Estimates for ideal, clean interfaces

cubic ZrIr3(111)/hexagonal La(0001) interface / estimated r2SCAN+rVV10 / work of separation 3.65 J/m2
orthorhombic IrSi(011)/rhombohedral TlSbTe2(11-20) interface / estimated r2SCAN+rVV10 (remark: this method failed a lab check: work of separation) / work of separation 1.07 J/m2
trirutile ZnSb2O6(100)/trirutile MgSb2O6(100) interface / estimated r2SCAN+rVV10 / work of separation 3 J/m2
stannite-type Cu2CdSnTe4(001)/orthorhombic OsAs2(101) interface / estimated r2SCAN+rVV10 / work of separation 1.31 J/m2
orthorhombic SiS2(110)/C54 RuAl2(111) interface / estimated r2SCAN+rVV10 / work of separation 0.34 J/m2
I4/mmm TiAl3(001) on I4/mmm ZrAl3(001) / estimated r2SCAN+rVV10 / work of separation 4.15 J/m2
face-centered cubic Rh(111)/cubic ZnSe(111)B interface / estimated r2SCAN+rVV10 (remark: this method failed a lab check: work of separation) / work of separation 1.99 J/m2
cubic ZrRu(100)/orthorhombic Cu3Sn(100) interface / estimated r2SCAN+rVV10 / work of separation 3.38 J/m2